Estimates, from a fitted model

ML-estimated volume per atom [Å³]:
InAlCuS3.5 is 21.0
B10IN3Cl5 is 17.31
ZrFeSe3 is 22.0
O₁₂Sr₉Zr₂ is 16.20
GaRh₂Sn is 15.06
B₅NaO₈ is 10.60
Mn5GaPdH8SeCl3 is 14.04
I₅RbTaZr is 37.9
BiH₆C₅NBr₄ is 17.10
BiGaO₆W is 12.65
LiAlS2 is 19.69
Cl₃O₁₂TlZr₆ is 14.32
Er₄Sb₃ (I4̄3d) is 26.5
ClGe₂H₄O₂ is 14.23
Ag₂Cl₂H₅NO₅Se is 13.08
Bi₄ClCo₂Nb₃O₁₆ is 13.59
CoV₃Zr₂ is 16.22
Br₄I₂K₂Te is 36.8
Ca₆Cs₃Ga₃N₇P is 19.48
MgH₈CSN₄ is 10.47
Ca4Y2Cu6O13 is 12.20
Ce₂P₃ is 22.8
BBaCu₂F₃O₃ is 12.40
K2EuVWO8 is 16.30